Output of a DFT surrogate for known or invented materials (not first-principles results):

[ML-r2SCAN] sodium tetrafluoroantimonate [Pbam], (201) face, from the bulk band edges: CBM depth below vacuum = 2.2 eV
[ML-r2SCAN] Ag3VTe3S [R3m]: RMS Fermi velocity = 2.1 ×10⁵ m/s